Compound; Symmetry; System; Theory; Formation energy [eV]
Zn2HfGeO6; P3m1; neutral O vacancy, O-rich; ML-r2SCAN; 4.61